ML estimates for known or invented materials (not calculations)

Crystal  Theory  Remark  Electron barrier [eV]
a-Al0.7Zr0.3O1.2N0.3 on top of SiGe  ML-r²SCAN with hybrid band edges  a learned potential made the glass; this method failed a lab check  1.60
a-Ga0.9Pr0.1O1.5 on top of gallium nitride  ML-r²SCAN with hybrid band edges  a learned potential made the glass; this method failed a lab check; 4f levels left out  0.56
amorphous Si0.8P0.2O2.1 on GaN  ML-r²SCAN with hybrid band edges  a learned potential made the glass; this method failed a lab check  4.12
a-Ca0.9Zr0.1O1.1 on top of 1L tungsten disulfide  ML-r²SCAN with hybrid band edges  a learned potential made the glass; this method failed a lab check  2.89
a-Al2Mg2O5 on top of InGaP2  ML-r²SCAN with hybrid band edges  a learned potential made the glass; this method failed a lab check  1.88
a-Tb0.6Ti0.4O1.7 on top of gallium nitride  ML-r²SCAN with hybrid band edges  a learned potential made the glass; this method failed a lab check; 4f levels left out  1.23
amorphous Zn0.9Ta0.1O1.15 on 3C-SiC  ML-r²SCAN with hybrid band edges  a learned potential made the glass; this method failed a lab check  0.07
a-MgO on top of 1L tungsten disulfide  ML-r²SCAN with hybrid band edges  a learned potential made the glass; this method failed a lab check  2.62
amorphous Hf0.6In0.4O1.8 on InP  ML-r²SCAN with hybrid band edges  a learned potential made the glass; this method failed a lab check  1.11
a-Ti0.8Be0.2O1.8 on top of gallium nitride  ML-r²SCAN with hybrid band edges  a learned potential made the glass; this method failed a lab check  0.67
a-SmO0.33N0.78 on top of 1L molybdenum ditelluride  ML-r²SCAN with hybrid band edges  a learned potential made the glass; this method failed a lab check; 4f levels left out  1.25
a-P0.7Hf0.3O2.35 on top of gallium nitride  ML-r²SCAN with hybrid band edges  a learned potential made the glass; this method failed a lab check  4.11
a-Hf0.8P0.2O2.1 on top of gallium nitride  ML-r²SCAN with hybrid band edges  a learned potential made the glass; this method failed a lab check  2.48
a-Hf0.7Ga0.3O1.85 on top of indium phosphide  ML-r²SCAN with hybrid band edges  a learned potential made the glass; this method failed a lab check  2.30
a-Lu2Zr2O7 on top of gallium nitride  ML-r²SCAN with hybrid band edges  a learned potential made the glass; this method failed a lab check  1.51
amorphous P0.7La0.3O2.2 on monolayer MoTe2  ML-r²SCAN with hybrid band edges  a learned potential made the glass; this method failed a lab check  2.84
a-Ti0.9Ta0.1O2.05 on top of 1L tungsten diselenide  ML-r²SCAN with hybrid band edges  a learned potential made the glass; this method failed a lab check  -0.33
a-Zr0.6Ta0.4O2.2 on top of 4H-SiC  ML-r²SCAN with hybrid band edges  a learned potential made the glass; this method failed a lab check  0.31
amorphous Zr2Pr2O7 on monolayer MoTe2  ML-r²SCAN with hybrid band edges  a learned potential made the glass; this method failed a lab check; 4f levels left out  2.59
a-Ga0.5Ti0.5O1.07N0.46 on top of SiGe3  ML-r²SCAN with hybrid band edges  a learned potential made the glass; this method failed a lab check  0.75
amorphous Nd0.7Tb0.3O1.09N0.27 on 4H-SiC  ML-r²SCAN with hybrid band edges  a learned potential made the glass; this method failed a lab check; 4f levels left out  -0.30
a-Nd2Zr2O7 on top of gallium nitride  ML-r²SCAN with hybrid band edges  a learned potential made the glass; this method failed a lab check; 4f levels left out  1.54
a-NdO0.91N0.39 on top of 1L tungsten diselenide  ML-r²SCAN with hybrid band edges  a learned potential made the glass; this method failed a lab check; 4f levels left out  1.87
a-Sc0.7Al0.3O1.5 on top of 1L molybdenum disulfide  ML-r²SCAN with hybrid band edges  a learned potential made the glass; this method failed a lab check  2.76
amorphous P0.6Be0.4O1.3 on GaSb  ML-r²SCAN with hybrid band edges  a learned potential made the glass; this method failed a lab check  4.05
a-LuTaO4 on top of gallium arsenide  ML-r²SCAN with hybrid band edges  a learned potential made the glass; this method failed a lab check  1.72
a-Sr0.8Be0.2O on top of AlGaAs2  ML-r²SCAN with hybrid band edges  a learned potential made the glass; this method failed a lab check  0.77
a-Ba0.7Sr0.3O on top of 4H-SiC  ML-r²SCAN with hybrid band edges  a learned potential made the glass; this method failed a lab check  -0.65
amorphous Ti0.6Hf0.4O2 on monolayer MoS2  ML-r²SCAN with hybrid band edges  a learned potential made the glass; this method failed a lab check  0.94
a-Tb0.8Lu0.2O1.5 on top of 4H-SiC  ML-r²SCAN with hybrid band edges  a learned potential made the glass; this method failed a lab check; 4f levels left out  -0.24
a-SiO1.71N0.19 on top of gallium nitride  ML-r²SCAN with hybrid band edges  a learned potential made the glass; this method failed a lab check  3.82
a-ZrO2 on top of 1L tungsten disulfide  ML-r²SCAN with hybrid band edges  a learned potential made the glass; this method failed a lab check  1.41